Ag2CdSiSe3S [Cm], B on Si's site; an ML model of the study of a defect (r2SCAN+rVV10, against HSE06's band edges) (remark: further charges may be stable); defect formation energy at mid-gap under the most favorable growth conditions 0.64 eV
Ru2 Sn1 Ta2 Te1 [I-42d]; ML-r2SCAN meta-GGA; electronic part of the relative permittivity at the r²SCAN level 18.4
GeTeS bilayer; ML-r2SCAN+rVV10 (remark: this method failed a lab check); interlayer separation energy 0.265 J/m^2
junction between SrSnO3 and YLuO3 (substrate: KTaO3(001)); an ML model of a dielectric-dependent hybrid + spin-orbit coupling (remark: this method failed a lab check); Ec(YLuO3) - Ec(SrSnO3) 3.11 eV
Y3CuSiSe7 [P63], As on Se's site; an ML model of the study of a defect (r2SCAN, against HSE06's band edges) (remark: further charges may be stable); defect formation energy at mid-gap under the most favorable growth conditions 0.90 eV
C1 Cr3 Si3 Ta4 Ti1 [Pnma]; ML-r2SCAN meta-GGA; formation enthalpy -0.54 eV atom⁻¹
As1 In1 Se1 Zn1 [R3m]; ML-HSEsol; static relative permittivity 11.7
Ba2 Ge1 Pt6 Zn1 [C2/m]; ML-r2SCAN meta-GGA; plasma frequency 2.79 eV
Mo4 Sc1 Ti2 V9 [P31m]; ML-r2SCAN, quasi-harmonic to first order; r2SCAN-calculated average linear thermal expansivity at T = 300 K 6.7 ppm/K
CaSO4 [P21/c]; ML-r2SCAN meta-GGA; effective mass of electrons 0.55 mₑ
Ag5 Pt1 Zr6(01-14) surface [P-3m1]; ML-RPBE; Ead of H using RPBE -0.83 eV
TaVO5(101) [Pnma]/SmSI(0001) [R-3m] interface; ML-r2SCAN+rVV10 with HSE06 band edges (remark: 4f levels left out); Ev(TaVO5) - Ev(SmSI) -2.64 eV
74.3SiO2–16.8ZrO2–4.7Al2O3–4.2GeO2 glass (mol%); ML-r2SCAN with HSE06's shift (remark: a learned potential made the glass; this method failed a lab check); estimated Tauc gap 5.98 eV
RuO2(110)/h-BN monolayer junction; ML-r2SCAN+rVV10; rigid work of separation 0.42 J/m^2
Al1 Cd1 In1 S4 [Imma]; ML-HSE06 hybrid DFT; estimated energy band gap 2.46 eV
film of InGa3N4(010) [Cm] [wurtzite (11-20)] on BaTe2(100) [I4/mcm]; ML-r2SCAN+rVV10 (remark: this method failed a lab check); work of interfacial separation 0.91 J/m^2
Fe4 Mg1 Mo1(100) surface [F-43m]; ML-r2SCAN meta-GGA; vacuum work function 3.97 eV
Si(100) with a RhTe2 overlayer, with segregated As; ML-r2SCAN meta-GGA; interfacial energy 0.54 J/m^2
Ge1 Rb4 S4 [P42/nmc]; ML-r2SCAN+rVV10; effective hole mass 5.7 mₑ
film of HfO2(110) [Fm-3m] on Cu2SiSe3(010) [Cc]; ML-r2SCAN+rVV10 (remark: this method failed a lab check); work of interfacial separation 1.56 J/m^2
B3 In1 Np2 O9 Te3 [C2]; ML-r2SCAN+rVV10; effective mass of electrons 2.8 mₑ
crystalline NbAlN2 on amorphous HfO2; ML-r2SCAN meta-GGA (remark: a learned potential made the glass; this method failed a lab check); effective work function (EWF) 3.92 eV
ScTi2VO6 [R-3]; ML-r2SCAN meta-GGA; static relative permittivity 24.0
CdS0.375Te0.625/Cd0.8125Mg0.1875Te on Zn0.125Cd0.875Te(001); ML-HSE06 + spin-orbit coupling (remark: this method failed a lab check); Ec(Cd0.8125Mg0.1875Te) - Ec(CdS0.375Te0.625) 0.50 eV
BaNi2S3 [Cmcm]; ML-r2SCAN meta-GGA; estimated energy band gap 0.05 eV
NbCrN on SiGe(110); ML-r2SCAN with HSE06 band edges (remark: this method failed a lab check); n-type Schottky barrier height 0.65 eV
Cr6Sn2C5 [P-3m1]; ML-r2SCAN meta-GGA; formation enthalpy 0.06 eV atom⁻¹
Cs2 Pd2 Te4 U1 [C2/m]; ML-r2SCAN+rVV10; plasma frequency 1.46 eV
Au4 Ni3 Rh1(20-1) surface [Pm]; an ML model of the study of adsorption in HSE06 (starting from r2SCAN's structures); HSE06-calculated hydrogen adsorption energy ΔE_H -0.47 eV
Zn0.5625Cd0.4375Se/In0.25Al0.75As on InP(001); ML-HSE06 + spin-orbit coupling (remark: this method failed a lab check); Ev(Zn0.5625Cd0.4375Se) - Ev(In0.25Al0.75As) -0.58 eV
Al24 Co1 Ga7 N32 [Cm]; ML-DFT (PBEsol); formation enthalpy -1.20 eV atom⁻¹
GaN(000-1) with an ErSb overlayer; ML-r2SCAN meta-GGA; interfacial energy 0.65 J/m^2